ML estimates for possibly hypothetical materials (not calculations):

With ML-DFT-r2SCAN, we obtain for Pd$_5$Sb$_2$Te$_2$ (C2/m, monoclinic) an elastic stiffness C66 of 26 GPa.

With ML-r²SCAN+rVV10, we obtain for Li$_2$CdSiTe$_4$ (I$\bar{4}$2m, tetragonal) an elastic stiffness C66 of 19 GPa.

With ML-DFT-r2SCAN, we obtain for sodium gold selenide (NaAuSe$_2$) (C2/m, monoclinic) an elastic stiffness C66 of 10 GPa.

Calculations on Y$_2$Ir$_4$AlSn$_3$ intermetallic (P$\bar{4}$m2, tetragonal) with ML-DFT-r2SCAN yield an elastic stiffness C66 of 44 GPa.

Calculations on cadmium zinc nickel fluoride (CdZnNiF$_6$) (P4$_2$nm, tetragonal) with ML-r²SCAN+U yield an elastic stiffness C66 of 88 GPa.

With ML-DFT-r2SCAN, we obtain for LiScP$_2$O$_7$ (lithium scandium pyrophosphate) (P2$_1$, monoclinic) an elastic stiffness C66 of 44 GPa.

Calculations on Sr$_5$Mg$_4$Cu intermetallic (P4/mmm, tetragonal) with ML-DFT-r2SCAN yield an elastic stiffness C66 of 19 GPa.

With ML-r²SCAN+rVV10, we obtain for sodium lanthanum selenide (NaLaSe$_2$) (C2/m, monoclinic) an elastic stiffness C66 of 24 GPa.

Calculations on SrAuTh$_2$ intermetallic (P2$_1$/m, monoclinic) with ML-DFT-r2SCAN yield an elastic stiffness C66 of 22 GPa.

With ML-DFT-r2SCAN, we obtain for sodium gold sulfide (Na$_5$Au$_3$S$_4$) (P1, triclinic) an elastic stiffness C66 of 11 GPa.

Calculations on In2Au2Sn (P4/mbm) with ML-DFT-r2SCAN yield an elastic stiffness C66 of 16 GPa.

With ML-DFT-r2SCAN, we obtain for SrMg$_{11}$Nb intermetallic (C2/m, monoclinic) an elastic stiffness C66 of 26 GPa.

Calculations on Mn8K (I4/mmm) with ML-DFT-r2SCAN yield an elastic stiffness C66 of 35 GPa.

With ML-DFT-r2SCAN, we obtain for NiPdPt3Rh3Au16 (C2/m) an elastic stiffness C66 of 50 GPa.

With ML-DFT-r2SCAN, we obtain for Sm$_3$Zr$_4$Fe$_3$SbC$_8$ (P2$_1$/c, monoclinic) an elastic stiffness C66 of 94 GPa.

Calculations on ScSbIr$_2$ (I4/mmm, tetragonal) with ML-DFT-r2SCAN yield an elastic stiffness C66 of 132 GPa.

With ML-r²SCAN+rVV10, we obtain for In$_3$AsP$_2$ (Imm2, orthorhombic) an elastic stiffness C66 of 21 GPa.

Calculations on Ti$_4$InFeCo$_3$Sn (P4/mmm, tetragonal) with ML-DFT-r2SCAN yield an elastic stiffness C66 of 75 GPa.

Calculations on Zr$_4$WRh$_3$ intermetallic (I4/mmm, tetragonal) with ML-DFT-r2SCAN yield an elastic stiffness C66 of 58 GPa.

Calculations on CrFe$_3$NiAl$_5$ intermetallic (P4mm, tetragonal) with ML-DFT-r2SCAN yield an elastic stiffness C66 of 113 GPa.

Calculations on ordered AlSb$_{0.5}$P$_{0.5}$ (I$\bar{4}$2d, tetragonal) with ML-DFT-r2SCAN yield an elastic stiffness C66 of 53 GPa.

Calculations on Zr$_7$Ti$_3$Si$_{10}$Ru$_6$C$_3$ (I$\bar{4}$2m, tetragonal) with ML-DFT-r2SCAN yield an elastic stiffness C66 of 118 GPa.

Calculations on Sr5Ge2N2 (C2/m) with ML-r²SCAN+rVV10 yield an elastic stiffness C66 of 24 GPa.

Calculations on strontium gallium silicide (Sr$_3$Ga$_4$Si$_4$) (C2/m, monoclinic) with ML-DFT-r2SCAN yield an elastic stiffness C66 of 41 GPa.